Key facts about Cs2AgBi0.31Sb0.69Br6
• ML-estimated forbidden gap: 2.1 eV
Key facts about Ho3SbO7
• ML-estimated modulus of compression: 142 GPa
Key facts about HfSiRu
• ML-estimated Debye θ: 290 kelvin
Key facts about Ca3AlSb3
• ML-estimated high-frequency dielectric constant: 9.5
Key facts about Ba2TlAlCu2O7
• ML-estimated highest phonon frequency: 727 cm-1
Key facts about HfHg3Se2F6
• ML-estimated forbidden gap: 2.9 eV
Key facts about Nd4Se3P2
• ML-estimated thermal conductivity λ: 1.78 W/m·K
Key facts about FGe
• ML-estimated enthalpy of formation: -1.45 eV/atom
Key facts about Ag2Sn(AsSe3)2
• ML-estimated forbidden gap: 0.64 eV
Key facts about Sr3Bi1.06F0.0388N0.9312O0.05
• ML-estimated forbidden gap: 0.46 eV
Key facts about NbGe
• ML-estimated enthalpy of formation: -0.48 eV/atom
Key facts about BiS0.06Se0.94I
• ML-estimated enthalpy of formation: -0.36 eV/atom
Key facts about Pb3As2S8
• ML-estimated thermal conductivity λ: 0.67 W/m·K
Key facts about Mg0.2Cd0.8O
• ML-estimated Debye θ: 318 kelvin
Key facts about LiInGe2O6
• ML-estimated refraction index: 1.77
Key facts about HfS1.98As0.02
• ML-estimated forbidden gap: 1.5 eV